Estimates, from a fitted model

# ML-estimated band gap [eV]; ML-estimated volume per atom [Å³]; ML-estimated highest phonon frequency [cm^-1]; ML-estimated formation energy [eV atom⁻¹]
CdHCl0.85I0.15O = 3.92 15.7 1900 -1.25
H5PbTa2SBrN6 = 2.28 13.9 2800 -0.45
FeYS3 = 0.84 19.6 370 -1.47
Ga0.31In0.69P0.134Sb0.866 = 0.36 31 300 -0.18
Ba2Bi1.5As0.5Se5 [P21] = 0.98 31 220 -1.20
Si0.4Ge0.6N2 = 4.25 8.6 1000 -0.29
Mg0.3Ni0.7Ti2O5 = 2.50 11.0 790 -2.91
Br4MoO = 1.62 28 770 -0.88